TmWN$_3$(001) surface [P2$_1$/m], from the bulk band edges
functional: ML-HSE06
remark: 4f levels left out
ionization energy: 6.63 eV

Ba$_2$ZrSnO$_6$(211) surface [Fm-3m], from the bulk band edges
functional: ML-HSE06
ionization energy: 6.75 eV

C$_{30}$H$_{24}$CoN$_8$O$_{10}$(001) surface [P-1], from the bulk band edges
functional: ML-r²SCAN
ionization energy: 5.03 eV

C$_8$H$_{10}$N$_4$O$_4$(001) surface [P-1], from the bulk band edges
functional: ML-r2SCAN+rVV10
ionization energy: 6.01 eV

YAlSiO [P63mc], (10-10) surface, from the bulk band edges
functional: ML-r²SCAN
ionization energy: 3.95 eV

Ba$_2$CoNbO$_6$(10-10) surface [P6$_3$/mmc], from the bulk band edges
functional: ML-HSE06
ionization energy: 5.41 eV

Sr$_3$Sc$_2$Se$_6$(100) surface [C2/m], from the bulk band edges
functional: ML-r2SCAN+rVV10
ionization energy: 4.60 eV

(01-11)-oriented RbK2ScV2O8 surface [P-3m1], from the bulk band edges
functional: ML-r²SCAN
ionization energy: 5.81 eV

BaGe2O5 [Pnma], (111) surface, from the bulk band edges
functional: ML-r²SCAN
ionization energy: 6.78 eV

CuCaSbO$_4$(131) surface [Cmcm], from the bulk band edges
functional: ML-r²SCAN
ionization energy: 4.59 eV

Ca3Ta2Rh4O14 [P-31m], (10-10) surface, from the bulk band edges
functional: ML-r²SCAN
ionization energy: 4.71 eV

HgSnF$_6$(21-31) surface [R-3], from the bulk band edges
functional: ML-HSE06
ionization energy: 10.92 eV

BaMg$_2$O$_3$(10-11) surface [P-3m1], from the bulk band edges
functional: ML-HSE06
ionization energy: 4.12 eV

AgIn5Se4S4 [P-42m], (001) surface, from the bulk band edges
functional: ML-HSE06
ionization energy: 6.14 eV

CrCl$_3$(10-10) surface [R-3], from the bulk band edges
functional: ML-HSE06
ionization energy: 8.83 eV

Ba$_2$InPaO$_6$(310) surface [I4/m], from the bulk band edges
functional: ML-HSE06
ionization energy: 6.55 eV

Sr$_2$BN$_2$Cl(10-1) surface [P2$_1$/m], from the bulk band edges
functional: ML-HSE06
ionization energy: 4.50 eV

Fe2O3 [Pbcn], (011) surface, from the bulk band edges
functional: ML-r²SCAN
ionization energy: 6.41 eV

NiV2O6 [P-31m], (10-13) surface, from the bulk band edges
functional: ML-r2SCAN+U
ionization energy: 7.81 eV

K$_2$Mg$_3$Ge$_2$S$_8$(110) surface [P4$_2$nm], from the bulk band edges
functional: ML-HSE06
ionization energy: 5.96 eV

MgBeO2 [I-42d], (101) surface, from the bulk band edges
functional: ML-HSE06
ionization energy: 6.89 eV

Tm$_2$OSe$_2$(11-2) surface [P2$_1$/c], from the bulk band edges
functional: ML-r²SCAN
remark: 4f levels left out
ionization energy: 5.68 eV

LaYSiS$_5$(010) surface [C2/c], from the bulk band edges
functional: ML-HSE06
ionization energy: 6.97 eV

Ba$_3$Sc$_2$Se$_3$O$_3$(10-17) surface [R-3m], from the bulk band edges
functional: ML-r²SCAN
ionization energy: 4.18 eV

Fr$_2$SiF$_6$(10-10) surface [P-3m1], from the bulk band edges
functional: ML-r²SCAN
ionization energy: 7.38 eV

ErAm2O4Br [P4/mmm], (110) surface, from the bulk band edges
functional: ML-HSE06
remark: 4f levels left out
ionization energy: 5.10 eV

Ca$_2$ZnSb$_2$(130) surface [Ibam], from the bulk band edges
functional: ML-HSE06
ionization energy: 3.46 eV

Sr$_2$GaNbO$_6$(100) surface [I4/m], from the bulk band edges
functional: ML-HSE06
ionization energy: 7.59 eV

Sr$_2$GeO$_4$(10-2) surface [P2$_1$/c], from the bulk band edges
functional: ML-r²SCAN
ionization energy: 5.84 eV

K$_3$LiP$_2$O$_7$(001) surface [C222$_1$], from the bulk band edges
functional: ML-r²SCAN
ionization energy: 5.53 eV

MgCd3Te4 [P-43m], (100) surface, from the bulk band edges
functional: ML-r²SCAN
ionization energy: 5.58 eV